Formula & Symmetry & Case & Functional & Remark & Result \\
\hline
NiAl(110)/ML α-In$_{2}$Se$_{3}$ (tetrahedral In down) contact & - & - & ML-r²SCAN+rVV10 with HSE06 band edges & this method failed a lab check & electron barrier 0.56 eV \\
Ca6V14Cr3O36 & P-1 & - & ML-r²SCAN+U & - & estimated band gap 0.76 eV \\
triclinic TlBi$_{3}$Te$_{2}$I$_{6}$ & P$\bar{1}$, #2 & - & ML-r2SCAN & - & estimated band gap 1.64 eV \\
orthorhombic potassium hafnium nickel oxide (K$_{4}$Hf$_{9}$Ni$_{2}$O$_{24}$) & Amm2, #38 & (111) surface plane & ML-BEEF-vdW, on RPBE's structures & - & adsorption energy of H by BEEF-vdW -2.34 eV \\
amorphous La58Si42 oxynitride with 39% N & - & - & an ML model of a learned potential & - & density 5.16 g/cm³ \\
Sn(100) deposited on B$_{2}$O$_{3}$(01$\bar{1}$1) (trigonal boria structure) & - & - & ML-r²SCAN+rVV10 with HSE06 band edges & - & electron barrier 3.02 eV \\
ZnIn2Ga2As4Te & R3m & - & ML-r²SCAN+rVV10 & - & bulk modulus 62 GPa \\
SiO$_{2}$/HfO$_{2}$ (amorphous, oxide dipole layer with Dy/Lu = 50/50, Dy + Lu dose: 10.9×10¹⁴ atoms/cm²) & - & - & ML-r2SCAN & a learned potential made the glass; this method failed a lab check; the HfO2 is largely crystalline & threshold shift -0.309 V \\